## Si₁₋ₓGeₓ (x = 0.03125)/Si₁₋ₓGeₓ (x = 0.125) heterojunction, pseudomorphic on Ge(110)
ML-HSE06 + SOC results
remark: this method failed a lab check
valence band offset of Si₀.₉₆₈₇₅Ge₀.₀₃₁₂₅ with respect to Si₀.₈₇₅Ge₀.₁₂₅: 0.0 eV